# Neural-network predictions for real and hypothetical materials

junction between β-In0.5Ga1.5O3 and β-Al1.5In0.5O3 on β-Ga2O3(001) by an ML model of a dielectric-dependent hybrid with spin–orbit coupling (remark: this method failed a lab check) => valence band offset Ev(first layer) − Ev(second layer) 0.4 eV
cubic K16Ag7In8RuCl48 (Fm-3m, No. 225) by ML-HSEsol => E_form -1.5 eV per atom
tetragonal La4Pt (I4/m, No. 87) by ML-r2SCAN => plasma frequency 3.0 eV
amorphous As43S57 by an ML model of a learned potential => density 3.0 g/cc
triclinic La12Ge5Se28 (P1, No. 1) by ML-r2SCAN+rVV10 => predicted band gap 1.3 eV
AlZrHfOx glass (Al:Zr:Hf = 72:24:4) by ML-r2SCAN (remark: a learned potential made the glass) => static dielectric constant 13
Si–Se–S glass (6 at.% Si, 58 at.% Se and 36 at.% S) by ML-r2SCAN with HSE06's shift (remark: a learned potential made the glass; this method failed a lab check) => predicted Tauc gap energy ET 1.7 eV
amorphous Ge13Se56Te23S8 by ML-r2SCAN (remark: a learned potential made the glass) => static dielectric constant 13
K2GeF6 (P-3m1), O on F's site by ML-HSE06 (remark: further charges may be stable) => trap level Et − Ev (0/−1) 4.8 eV
Hg2WO4 (C2/c) by ML-r2SCAN => static dielectric constant ε0 16
4H SiC(11-20) on F-43m InP(100) by ML-r2SCAN+rVV10 with HSE06 band edges => valence band offset Ev(film) − Ev(substrate) -0.5 eV
amorphous SiO2/HfO2 with a mixed-oxide dipole layer (50% Eu, 50% W) by ML-r2SCAN (remark: a learned potential made the glass; this method failed a lab check; the HfO2 is largely crystalline) => Vt shift -0.29 V
monoclinic KSbTeSe (P21/c, No. 14), selenium vacancy by ML-r2SCAN+rVV10 with HSE06 band edges (remark: further charges may be stable) => trap level Et − Ev (0/−1) 1.2 eV
orthorhombic Pb3C2O (011) surface (Immm, No. 71) by ML-r2SCAN => E_surf 0.2 J m⁻²
SrMgB2O5 (Pbca) by ML-r2SCAN => CBM effective mass 0.5 m_e
orthorhombic Cs4Sc2Te2SeS10 (Cmcm, No. 63) by ML-r2SCAN+rVV10 => mh 1.3 m_e
β-AlGaO3/β-Al0.75In0.25GaO3 on β-Ga2O3(010) by an ML model of a dielectric-dependent hybrid with spin–orbit coupling (remark: this method failed a lab check) => conduction band offset Ec(second layer) − Ec(first layer) -0.6 eV
junction between In0.0625Ga0.9375As0.5625Sb0.4375 and In0.25Al0.75As0.5625Sb0.4375 on InP(001) by ML-HSE06 with spin–orbit coupling (remark: this method failed a lab check) => valence band offset Ev(first layer) − Ev(second layer) 0.3 eV
tetragonal CoCa2PbF8 (112) surface (I4/mmm, No. 139) by ML-r2SCAN => ionization potential (IP) 5.8 eV
Ba–As–Se glass (90 at.% Ba, 6 at.% As and 4 at.% Se) by ML-r2SCAN with HSE06's shift (remark: a learned potential made the glass; this method failed a lab check) => predicted Tauc gap energy ET 2.0 eV
triclinic Li2SnSi2O7 (P-1, No. 2) by ML-HSE06 => predicted band gap 5.7 eV
orthorhombic HfNiRhCu (201) surface (Pmmm, No. 47) by ML-RPBE => ΔE_H (RPBE) -0.7 eV
monoclinic Rb3Ac2AuS4 (P21/c, No. 14) by ML-HSE06 => predicted band gap 1.9 eV
crystalline Mo3AlN4 on top of a-HfO2 by ML-r2SCAN (remark: a learned potential made the glass; this method failed a lab check) => EWF 3.8 eV